# Learned estimates of DFT results

Calculations on LiDyF₄ (I4₁/a) with ML-r²SCAN (remark: without LO-TO splitting) yield a top optical phonon of 505 cm-1.

Calculations on CdGa₄Co₂O₉ (P-1) with ML-PBEsol+U (remark: without LO-TO splitting) yield a top optical phonon of 703 cm-1.